Estimates for ideal, clean interfaces

SrCaSi(001) covered by SiO2(101) (P4_12_12) was studied in ML-r²SCAN+rVV10, where its interface separation energy equals 3 J/m^2.
Within ML-r²SCAN+rVV10, CuZn(110) on TiB(101) (FeB structure) (remark: this method has passed no lab check, and failed one on pairs that react) is found to have a work of interfacial separation per unit area of 3 J/m^2.
Within ML-r²SCAN+rVV10, P-3m1 HfTe2(0001) on P4mm BaTiO3(100) (remark: this method failed a lab check: work of separation) is found to have an interface separation energy of 0.4 J/m^2.
Within ML-r²SCAN+rVV10, CaTiO3(100) covered by Sr3BiN(110) is found to have an interface separation energy of 0.9 J/m^2.